Crystal, Symmetry, System, Theory, Remark, Result
orthorhombic tantalum dioxide bromide, Cmcm, -, ML-r2SCAN+rVV10, -, predicted band gap Eg 2.07 eV
BiScO3/Sr0.5Ca0.5ZrO3 on K0.5Ag0.5TaO3(001), -, -, an ML model of a dielectric-dependent hybrid + spin-orbit coupling, this method failed a lab check, band offset CBM(Sr0.5Ca0.5ZrO3) − CBM(BiScO3) 1.15 eV
NbFeSb(110) [F-43m] on AgInS2(110) [I-42d], -, -, ML-r2SCAN+rVV10 with HSE06 band edges, -, band offset VBM(NbFeSb) − VBM(AgInS2) 0.86 eV
rhombohedral K2Mg4Cl5F5, R3, -, ML-DFT (r2SCAN), -, ε∞ 2.34
Cu2ZnGeSe4(001) [I-42m] covered by Co2FeSi(111) [Fm-3m], -, -, ML-r2SCAN+rVV10 with HSE06 band edges, this method failed a lab check, n-type Schottky barrier height 0.27 eV
InGaSb (In fraction 0.5)/In0.375Al0.625As0.5Sb0.5 heterojunction (substrate: In0.3125Ga0.6875Sb(001)), -, -, ML-HSE06 + spin-orbit coupling, this method failed a lab check, band offset CBM(In0.375Al0.625As0.5Sb0.5) − CBM(In0.5Ga0.5Sb) 0.23 eV
TaVO5, Pnma, -, ML-PBEsol+U, -, ε∞ 4.65
As(01-12)/single-layer h-BN contact, -, -, ML-r2SCAN+rVV10, -, work of separation without relaxation 0.29 J/m²
AgCd2GaTe2S2, Cm, (11-1) surface, ML-r2SCAN+rVV10, -, surface energy per unit area 0.40 J/m²
Hg, I4/mmm, dilute Pt solute, ML-DFT (r2SCAN), -, solution energy relative to the elemental solute 0.22 eV
orthorhombic MnSnPoCl2, Cmcm, -, ML-hybrid DFT (HSE06), -, predicted band gap Eg 1.52 eV
Ca2LaNbO6, R3, Zr on La's site, ML-hybrid DFT (HSE06), further charges may be stable, (1+/0) thermodynamic transition level above the valence band edge 4.41 eV
Be8Ni3Pd4Rh, Fm-3m, -, "ML-r2SCAN, from the Fermi surface", -, mean intraband plasma frequency 5.39 eV
rhombohedral Ba3Sc4O9, R-3m, "Zr on the Sc site (Zr(Sc)), at the allowed chemical potentials that minimize its formation energy", ML-r2SCAN with HSE06 band edges, further charges may be stable, formation energy (EF = Eg/2) -1.15 eV
a-Ge24Sb26Te50, -, -, an ML model of a learned potential, -, mass per unit volume 5.80 g/cm3
Al0.4375Ga0.5625As0.625P0.375/AlAsSb (Sb fraction 0.375) heterojunction (substrate: Ge(110)), -, -, ML-HSE06 + spin-orbit coupling, this method failed a lab check, band offset CBM(AlAs0.625Sb0.375) − CBM(Al0.4375Ga0.5625As0.625P0.375) -0.37 eV